Neural-network predictions for possibly hypothetical materials (not simulated directly)

N-terminated diamond (100) contacted by ZrGe was studied in ML-r2SCAN with HSE06 band edges (remark: this method failed a lab check), where its electron barrier equals 3.4 eV.
The (102) surface of Ba2Nb2O7 in P41212 was studied in ML-r2SCAN, where its surface energy equals 0.9 J/m².
cubic Mn1 P6 Sm2 in #225 was studied in ML-r2SCAN, where its plasma frequency equals 3.0 eV.
Within ML-r2SCAN, a neutral Va(O) center in monoclinic Ag4 O5 S1 in #15 (oxygen chemical potential at its upper limit) is found to have a formation energy of 2.1 eV.